Surrogate-model predictions

Crystal	Method	Remark	Interfacial work of separation [J/m²]
Pm-3m NiAl(110) on Cmce Ga(111)	surrogate r²SCAN+rVV10	-	2.17
CaSnF6 (11-20) [R-3]/Tm2O2S (01-11) [P-3m1]	surrogate r²SCAN+rVV10	-	0.74
Ti (10-10) [P63/mmc]/Pt3Si (110) [C2/m]	surrogate r²SCAN+rVV10	-	5.22
FeSi (110) [P213]/TaRuSb (110) [F-43m]	surrogate r²SCAN+rVV10	-	4.36
LaGaO3 (001) [Pnma]/CsH (110) [Fm-3m]	surrogate r²SCAN+rVV10	-	0.75
Pt (100) [Fm-3m]/K (111) [Im-3m]	surrogate r²SCAN+rVV10	-	1.96
IrF3 (0001) [R-3c]/SiC2N4 (111) [Pn-3m]	surrogate r²SCAN+rVV10	-	1.57
Tc (10-10) [P63/mmc]/CoSi (110) [P213]	surrogate r²SCAN+rVV10	-	4.27
Bi2TeO6 (010) [Cmce]/TmOI (001) [P4/nmm]	surrogate r²SCAN+rVV10	-	0.36
Pnma Ir2Si(100) on I4/mcm Ta2B(101)	surrogate r²SCAN+rVV10	-	6.37
HfH2 (112) [I4/mmm]/Cu15Si4 (100) [I-43d]	surrogate r²SCAN+rVV10	-	2.77
R-3c LaAlO3(10-14) on R3c BiFeO3(11-20)	surrogate r²SCAN+rVV10	-	3.2
Fd-3m YIr2(111) on Fm-3m HfO2(111)	surrogate r²SCAN+rVV10	this method failed a lab check: work of separation	1.89
Nb21S8 (100) [I4/m]/Nb4O5 (101) [P42/nmc]	surrogate r²SCAN+rVV10	-	2.59
I41/amd Sn(101) on P213 RhSi(111)	surrogate r²SCAN+rVV10	-	2.58
Pb2OClF (001) [Cmme]/TiO2 (110) [P42/mnm]	surrogate r²SCAN+rVV10	-	0.77